Estimates, from a fitted model

We note that Cs₂SnI₅.₂₉Br₀.₇₁ has an ML-estimated E_g of 1.29 eV.
We note that Sm1.8Bi0.2Ir2S7 [Fd-3m] has an ML-estimated bulk modulus of 110 GPa.
We note that H₁₆N₁₆O₅ has an ML-estimated E_g of 4.80 eV.
We note that CsPbBr₁.₁₅Cl₁.₈₅ has an ML-estimated E_g of 2.76 eV.
We note that CuGa₀.₉₈Sn₀.₀₂S₂ has an ML-estimated E_g of 2.51 eV.
We note that NiO2 [Pa-3] has an ML-estimated enthalpy of formation of -0.83 eV/atom.
We note that Cr(IO₃)₃ has an ML-estimated bulk modulus of 50 GPa.
We note that PdGe₂ (I4/mcm) has an ML-estimated Debye temperature of 250 K.